Estimates for ideal, clean interfaces

[ML-r2SCAN+rVV10] Pm-3m NbO(100) on Pnma CaSc2O4(001) (remark: this method failed a lab check: work of separation): work of separation = 1.99 J/m²
[ML-r2SCAN+rVV10] MgCu2(100) grown on barium nickelate (11-20) (remark: this method failed a lab check: work of separation): work of separation = 2.44 J/m²
[ML-r2SCAN+rVV10] silver oxide (110) grown on copper tantalum sulfide (110): work of separation = 1.29 J/m²
[ML-r2SCAN+rVV10] tungsten trioxide (001) grown on calcium molybdate (001): work of separation = 0.52 J/m²
[ML-r2SCAN+rVV10] Tl(0001) on Sc2O3(110) (bixbyite structure) (remark: this method failed a lab check: a work of adhesion's change between two substrates): work of separation = 0.58 J/m²
[ML-r2SCAN+rVV10] LiC(011) grown on magnesium iodide (01-11): work of separation = 0.34 J/m²
[ML-r2SCAN+rVV10] iridium(110) grown on lithium bromide (110) (remark: this method failed a lab check: work of separation): work of separation = 1.08 J/m²
[ML-r2SCAN+rVV10] niobium pentoxide (111) covered by titanium aluminide (101) (remark: this method failed a lab check: a work of adhesion's change between two substrates): work of separation = 2.27 J/m²